# Properties predicted by machine learning

ML-DFT-HSE06 predicts that Na₂Li₃Al₅O₁₀ (101) in I4/m, no. 87 (from the bulk band edges) has an ionisation energy of 6.56 eV.

ML-r2SCAN+rVV10 gives Te₂S₅ (011) in P-1, no. 2 (from the bulk band edges) an ionisation energy of 5.54 eV.

ML-DFT-HSE06 gives titanium dioxide (331) in Fm-3m, no. 225 (from the bulk band edges) an ionisation energy of 7.52 eV.

ML-DFT-HSE06 gives cadmium indium sulfide (110) in Fd-3m, no. 227 (from the bulk band edges) an ionisation energy of 7.16 eV.

ML-r2SCAN+rVV10 predicts that Hg₃Be₄Te₇ (42-3) in C2, no. 5 (from the bulk band edges) has an ionisation energy of 5.25 eV.

ML-r2SCAN+rVV10 gives the (31-1) surface of Ba3PtAl10O20 in C2/m (from the bulk band edges) an ionisation energy of 6.04 eV.

ML-DFT-HSE06 predicts that the (11-3) surface of Bi4B6O15 in C2/c (from the bulk band edges) has an ionisation energy of 6.86 eV.

ML-DFT-HSE06 predicts that CaH₄V₂O₈ (1-10) in P-1, no. 2 (from the bulk band edges) has an ionisation energy of 8.50 eV.

ML-DFT-r2SCAN predicts that KSN (101) in Pmmn, no. 59 (from the bulk band edges) has an ionisation energy of 3.97 eV.

ML-DFT-HSE06 gives CuBe₂GaSe₄ (101) in I-42m, no. 121 (from the bulk band edges) an ionisation energy of 5.83 eV.

ML-DFT-HSE06 gives the (10-12) surface of Rb3ReO5 in P-3 (from the bulk band edges) an ionisation energy of 5.17 eV.

ML-DFT-r2SCAN predicts that BaCu₂GeO₄ (10-10) in P3₁21, no. 152 (from the bulk band edges) has an ionisation energy of 4.02 eV.